Predictions of a model fitted to DFT for materials that may not exist

crystal & functional & remark & mass density [g/cc] \\
\hline
MgO-doped ZrO$_2$ glass (23 mol% MgO) & ML-r²SCAN+rVV10 & a learned potential made the glass & 5.10 \\
Bi$_2$O$_3$-Ga$_2$O$_3$-In$_2$O$_3$-SnO$_2$ glass (molar ratio 28:25.4:16.1:30.5) & ML-r²SCAN+rVV10 & a learned potential made the glass & 6.97 \\
MgO-doped Al$_2$O$_3$ glass (19.8 mol% MgO) & ML-r²SCAN+rVV10 & a learned potential made the glass & 3.13 \\
amorphous Ti62P38 oxide & ML-r²SCAN+rVV10 & a learned potential made the glass & 3.23 \\
SiO$_2$-TiO$_2$-ZrO$_2$ glass (22 mol% TiO$_2$ and 19 mol% ZrO$_2$, balance SiO$_2$) & ML-r²SCAN+rVV10 & a learned potential made the glass & 3.03 \\
amorphous C62Al30Ta8 oxide & ML-r²SCAN+rVV10 & a learned potential made the glass & 3.15 \\
As$_{61}$Se$_{27}$Te$_{12}$ glass & ML-r²SCAN+rVV10 & a learned potential made the glass & 4.74 \\
Te$_{72}$Se$_{14}$As$_7$Ge$_7$ glass & ML-r²SCAN+rVV10 & a learned potential made the glass & 5.40 \\
Ag$_{51}$Te$_{31}$Ge$_{18}$ glass & ML-r²SCAN+rVV10 & a learned potential made the glass & 7.46 \\
Te$_{41}$La$_{32}$O$_{27}$ glass & ML-r²SCAN+rVV10 & a learned potential made the glass & 5.85 \\
In$_2$O$_3$-SiO$_2$-Al$_2$O$_3$ glass (molar ratio 26.1:50.7:23.1) & ML-r²SCAN+rVV10 & a learned potential made the glass & 4.17 \\
Al$_2$O$_3$-B$_2$O$_3$-SiO$_2$ glass (molar ratio 38.5:25.4:36.1) & ML-r²SCAN+rVV10 & a learned potential made the glass & 2.48 \\
amorphous Si61Al31Ba8 oxynitride with 36% N & ML-r²SCAN+rVV10 & a learned potential made the glass & 3.11 \\
Si$_{0.89}$Hf$_{0.11}$O$_{1.43}$N$_{0.38}$ glass & ML-r²SCAN+rVV10 & a learned potential made the glass & 3.14 \\
amorphous Bi52La38B10 oxide & ML-r²SCAN+rVV10 & a learned potential made the glass & 7.13 \\
S$_{30}$Ta$_{26}$Sb$_{24}$Te$_{20}$ glass & ML-r²SCAN+rVV10 & a learned potential made the glass & 7.00 \\